Estimates for ideal, clean interfaces

1. V(110) on BaSO4(100) (baryte structure): estimated r²SCAN+rVV10 (remark: this method failed a lab check: a work of adhesion's change between two substrates) ideal work of separation 1 J/m^2
2. Pa-3 PdAs2(100) on Fd-3m LaRh2(100): estimated r²SCAN+rVV10 ideal work of separation 2.8 J/m^2
3. V6Si5 (110) [Ibam]/CuAl2 (110) [I4/mcm] interface: estimated r²SCAN+rVV10 ideal work of separation 2.9 J/m^2
4. Ca (110) [Fm-3m]/CaZrO3 (001) [Pnma] interface: estimated r²SCAN+rVV10 (remark: this method failed a lab check: work of separation) ideal work of separation 1.1 J/m^2
5. WP2 (010) [Cmc21]/NaBr (110) [Fm-3m] interface: estimated r²SCAN+rVV10 (remark: this method failed a lab check: work of separation) ideal work of separation 0.2 J/m^2
6. Th (111) [Fm-3m]/LaB6 (111) [Pm-3m] interface: estimated r²SCAN+rVV10 ideal work of separation 2.4 J/m^2
7. CoPt (100) [P4/mmm]/AgInO2 (11-20) [R-3m] interface: estimated r²SCAN+rVV10 (remark: this method failed a lab check: work of separation) ideal work of separation 2.1 J/m^2
8. NbO (110) [Pm-3m]/SrZrN2 (10-14) [R-3m] interface: estimated r²SCAN+rVV10 (remark: this method failed a lab check: work of separation) ideal work of separation 1.5 J/m^2
9. I4/mmm In(101) on R32 Ni3S2(21-31): estimated r²SCAN+rVV10 ideal work of separation 1 J/m^2
10. Ti5Si3 (10-10) [P63/mcm]/Al (111) [Fm-3m] interface: estimated r²SCAN+rVV10 ideal work of separation 3.6 J/m^2
11. Ag (110) [Fm-3m]/Fe3Al (100) [Fm-3m] interface: estimated r²SCAN+rVV10 ideal work of separation 2.6 J/m^2
12. Hf2Si (001) [I4/mcm]/MoS2 (0001) [P63/mmc] interface: estimated r²SCAN+rVV10 (remark: this method failed a lab check: work of separation) ideal work of separation 2.1 J/m^2
13. Im-3m Li(110) on Pnnm Pd2B(110): estimated r²SCAN+rVV10 ideal work of separation 2.4 J/m^2
14. InTaO4 (010)/Zr (0001) interface: estimated r²SCAN+rVV10 (remark: this method failed a lab check: a work of adhesion's change between two substrates) ideal work of separation 3.2 J/m^2
15. YPt3 (111) [Pm-3m]/SrZnO2 (001) [Pnma] interface: estimated r²SCAN+rVV10 (remark: this method failed a lab check: work of separation) ideal work of separation 1.8 J/m^2
16. TaB (001) [Cmcm]/TiW (110) [Fd-3m] [bcc (110)] interface: estimated r²SCAN+rVV10 ideal work of separation 5.4 J/m^2